Estimates for ideal, clean interfaces

Pnma Cr3C2(101) on I-42d ZnGeP2(101) was studied in estimated r²SCAN+rVV10 (remark: this method failed a lab check: work of separation), where its ideal work of separation equals 2.5 J/m2.